# Output of a DFT surrogate for real and hypothetical materials

| compound | symmetry | theory | P-wave velocity VP [km/s] |
|---|---|---|---|
| tetragonal Ru₅WHf₂B₂ | P4/mbm | ML-r²SCAN | 6.12 |